# Estimates from a network trained on simulations for known or invented materials (not calculations)

Crystal  Theory  Remark  Result
K0.5Na0.5TaO3/YGaO3 on K0.5Ag0.5TaO3(001)  an ML model of a dielectric-dependent hybrid + spin-orbit coupling  this method failed a lab check  valence band step from YGaO₃ to K₀.₅Na₀.₅TaO₃ -0.01 eV
interface of K₀.₅Ag₀.₅SbO₃ with PbHfO₃ grown on BaSnO₃(001)  an ML model of a dielectric-dependent hybrid + spin-orbit coupling  this method failed a lab check  valence band step from PbHfO₃ to K₀.₅Ag₀.₅SbO₃ -0.37 eV
interface of β-Al₀.₅In₀.₅GaO₃ with β-Al₀.₅In₀.₂₅Ga₁.₂₅O₃ grown on β-Al₀.₅In₀.₅GaO₃(010)  an ML model of a dielectric-dependent hybrid + spin-orbit coupling  this method failed a lab check  valence band step from β-Al₀.₅In₀.₂₅Ga₁.₂₅O₃ to β-Al₀.₅In₀.₅GaO₃ 0.06 eV
interface of PbSnO₃ with Ba₀.₅Sr₀.₅ZrO₃ grown on Ba₀.₅Pb₀.₅TiO₃(001)  an ML model of a dielectric-dependent hybrid + spin-orbit coupling  this method failed a lab check  valence band step from Ba₀.₅Sr₀.₅ZrO₃ to PbSnO₃ 0.88 eV